A fitted model's guesses for real and hypothetical materials (not first-principles results):

ML-r2SCAN+rVV10 with HSE06 band edges run on gallium nitride (11-20) (P63mc) contacted by BaAg5(0001) (P6/mmm) (remark: this method failed a lab check) finished: electron barrier = 1.12 eV
ML-r2SCAN run on Rb6PtGe2S8 (P-1) finished: electronic permittivity by r2SCAN = 3.73
ML-r2SCAN run on VPdP2 (Pmc21) finished: estimated band gap = 0.00 eV
ML-r2SCAN run on Si5O(AsO4)6 (R-3) (remark: without LO-TO splitting) finished: top optical phonon = 1128 cm⁻¹
ML-r2SCANh run on Li6Tc12B4O33 (P-1) (remark: without LO-TO splitting) finished: top optical phonon = 1134 cm⁻¹
ML-r2SCAN+rVV10 run on bilayer of WAg2Te4 (remark: this method failed a lab check) finished: work of separation = 0.322 J/m²
ML-r2SCAN run on CuGa2O(SeO3)3 (Pmna), single Cu ↔ Ga site swap, charge: 0 finished: energy to exchange two nearby atoms = 0.14 eV
ML-r2SCAN+rVV10 run on non-crystalline 36.4La2O3-57.1TeO2-6.4Al2O3 (mol%) (remark: a learned potential made the glass) finished: density = 5.66 g/cm³
ML-r2SCAN run on Ba8Ni2Mg (C2/m) finished: plasma frequency = 1.49 eV
ML-HSE06 run on non-crystalline Si0.6Sc0.34Ta0.06O1.423N0.291 (remark: a learned potential made the glass) finished: estimated gap with tail states = 4.45 eV
ML-r2SCAN run on a-Zr62Ta23Pd15 (remark: a learned potential made the glass) finished: density = 9.13 g/cm³
ML-r2SCAN run on KIrPtSiAs (Imm2) finished: bulk modulus = 67 GPa